Task: estimate the ML-DFT-r2SCAN result for CrPt12Sn3 in P4/mmm.
Answer: enthalpy of formation -0.36 eV atom⁻¹

Task: estimate the ML-DFT-r2SCAN result for amorphous Si69La15Y9Sc7 oxide (remark: a learned potential made the glass).
Answer: ΔE_form -3.17 eV atom⁻¹

Task: estimate the ML-DFT-r2SCAN result for Nd4FeAl3O12 in Im-3m.
Answer: modulus of rigidity 128 GPa

Q: What does ML-r2SCAN+rVV10 give for the rock salt-structured ZrC(110)/Pt(111) interface (remark: this method failed a lab check)?
A: The separation work is 4.75 J/m^2.

Task: estimate the ML-r2SCAN+rVV10 result for CsKNiS2 in Imm2.
Answer: enthalpy of formation -1.03 eV atom⁻¹

Q: What does ML-DFT-r2SCAN give for Ca2O12Rb2S3 langbeinite (at T = 300 K)?
A: The isotopically pure lattice thermal conductivity is 0.65 W m-1 K-1.

Q: What does ML-r2SCAN+U on a learned potential's paths give for O vacancy (V_O) diffusion in monoclinic MnO8Ta2Zn in C2 (ion charge: -2, path: the easiest)?
A: The barrier height for migration is 0.94 eV.

Q: What does ML-DD-RSH-CAM give for a S atom occupying a F lattice site (S_F) in triclinic C32H28F6N8O4Sn in P-1 (remark: further charges may be stable)?
A: The (1-/0) CTL above the VBM is 2.94 eV.

Q: What does ML-DFT-HSE06 give for a Tb atom occupying a Sr lattice site (Tb_Sr) in monoclinic S5SeSr6 in C2/m (remark: further charges may be stable; 4f levels left out)?
A: The (1-/0) CTL above the VBM is 3.60 eV.

Q: What does ML-HSE06 with spin–orbit coupling give for a Hg0.0625Zn0.9375S0.8125Te0.1875/GaAs1−xPx (x = 0.375) heterostructure, pseudomorphic on GaAs(001) (remark: this method failed a lab check)?
A: The barrier height for holes going from Hg0.0625Zn0.9375S0.8125Te0.1875 to GaAs0.625P0.375 is -0.65 eV.

Task: estimate the ML-r2SCAN+D3 result for arsenic-selenium-sulfur glass (25 at.% As, 71 at.% Se and 4 at.% S) (remark: a learned potential made the glass).
Answer: ΔE_form 0.02 eV atom⁻¹

Q: What does ML-r2SCANh give for monoclinic As3Mg2PSi2 in C2 (remark: without LO-TO splitting)?
A: The highest optical phonon frequency at Γ is 445 cm-1.

Q: What does ML-DFT-r2SCAN give for tetragonal Ba2Ge4Mg3Pb2S16Tl2 in I-42d (temperature: 300)?
A: The average lattice thermal conductivity κ_L at 300 K without isotope scattering (Boltzmann transport equation, r2SCAN) is 0.38 W m-1 K-1.

Task: estimate the ML-r2SCAN+rVV10 result for germanium-antimony-tellurium-selenium glass (11 at.% Ge, 12 at.% Sb, 28 at.% Te and 49 at.% Se) (remark: a learned potential made the glass).
Answer: dens. 4.98 g cm⁻³

Task: estimate the ML-DFT-r2SCAN result for tetragonal MoNb2Zn6 in I4/mmm.
Answer: intrinsic resistivity at 300 K 24.0 uOhm cm

Q: What does an ML model of a dielectric-dependent hybrid with spin–orbit coupling give for BaTiO3/Ba0.5Pb0.5Hf0.75Ti0.25O3 on PbHfO3(001) (remark: this method failed a lab check)?
A: The barrier height for holes going from BaTiO3 to Ba0.5Pb0.5Hf0.75Ti0.25O3 is -0.09 eV.